Surrogate-model predictions

P6/mmm YSi2(10-10) on Im-3m W(110) was studied in ML-predicted r2SCAN+rVV10, where its work of separation equals 3.84 J/m².
hexagonal WN(10-12)/Pu2C3-type Y2C3(100) was studied in ML-predicted r2SCAN+rVV10, where its work of separation equals 3.65 J/m².
Within ML-predicted r2SCAN+rVV10, cubic Rb2TeCl6(100)/β-TeO3(01-12) is found to have a work of separation of 0.46 J/m².
Within ML-predicted r2SCAN+rVV10, cubic ZnTe(110)/orthorhombic InS(010) is found to have a work of separation of 0.6 J/m².